Na$_{2}$SrCeF$_{8}$ (I$\bar{4}$m2) / ML-r2SCAN / estimated smallest same-k valence-to-conduction gap with SOC 2.88 eV
BaYAgTe$_{2}$Se (Cmcm) / ML-r²SCAN+rVV10 / estimated smallest same-k valence-to-conduction gap with SOC 1.36 eV
NaZr$_{2}$Te$_{4}$AtRh$_{2}$ (C2) / ML-r²SCAN+rVV10 / estimated smallest same-k valence-to-conduction gap with SOC 0.58 eV
BaAg$_{2}$SnS$_{4}$ (I222) / ML-HSE06 / estimated smallest same-k valence-to-conduction gap with SOC 1.82 eV
orthorhombic RbLi₂TlAg₄Te₄ (Fdd2, #43) / ML-HSE06 / estimated smallest same-k valence-to-conduction gap with SOC 1.21 eV
RbRhCdH$_{6}$ (P2$_{1}$) / ML-r2SCAN / estimated smallest same-k valence-to-conduction gap with SOC 2.91 eV
Sr4As2O (I4/mmm) / ML-GW (G0W0 from r²SCAN) / estimated smallest same-k valence-to-conduction gap with SOC 2.28 eV
KAuI$_{4}$ (P2$_{1}$/c) / ML-HSE06 / estimated smallest same-k valence-to-conduction gap with SOC 1.28 eV
Cs2SnGeS4 (P21/c) / ML-r²SCAN+rVV10 / estimated smallest same-k valence-to-conduction gap with SOC 2.57 eV
Zn$_{5}$SnAu$_{6}$Se$_{12}$O$_{4}$ (P$\bar{1}$) / ML-GW (G0W0 from r²SCAN) / estimated smallest same-k valence-to-conduction gap with SOC 1.42 eV
LiCa$_{2}$Ag$_{3}$Ge$_{2}$Te$_{8}$ (P$\bar{1}$) / ML-HSE06 / estimated smallest same-k valence-to-conduction gap with SOC 0.75 eV
BaAl$_{2}$Se$_{4}$ (C2) / ML-r²SCAN+rVV10 / estimated smallest same-k valence-to-conduction gap with SOC 3.40 eV